Machine-learning estimates, not calculations

When Ca on La's site next to a vacancy of La in hexagonal La2O3 is calculated with estimated HSE06, the binding energy (positive if they attract) (Ca_La(-1) + v_La(-3) → Ca_La–v_La(-4)) is -0.31 eV. We ran ML-HSE06 on the nearest-neighbour pair of the Te-on-N substitution and Ga at a site normally held by Si in β-Si3N4 (remark: shallow levels aren't counted) and found that its transition level above valence band (0/-2) is 5.2 eV. When Fe(i) with charge 0 in Al2O3 (R-3c) (corundum) is calculated with estimated r2SCAN, the migration enthalpy is 1.97 eV. When a complex of Ba replacing a Si atom and In substituting for Hf in HfSiO4 (I41/amd) is calculated with ML-HSE06 (remark: shallow levels aren't counted), the transition level above valence band (-1/-2) is 2.64 eV. When Co atom at an interstitial site with charge +2 in ZrO2 (P21/c) (monoclinic) is calculated with ML-predicted HSE06, the activation energy for migration is 3.1 eV. We ran ML-HSE06 on the nearest-neighbour pair of Mn at a site normally held by Ge and substitutional F on the O site in alpha-quartz GeO2 and found that its charge-conserving binding energy for F_O(+1) + Mn_Ge(-1) → F_O–Mn_Ge(0) is 1.77 eV. When an Y_Hf substitution beside In replacing a Hf atom in monoclinic HfO2 is calculated with surrogate HSE06 (remark: shallow levels aren't counted), the +1/0 charge-state transition energy above the VBM is 0.28 eV. When Fe occupying one Y site immediately neighbouring Sr at a site normally held by Y in cubic Y2O3 (Ia-3) is calculated with ML-estimated HSE06, the stabilization energy of the pair in Fe_Y(-2) + Sr_Y(-1) → Fe_Y–Sr_Y(-3) is -0.4 eV.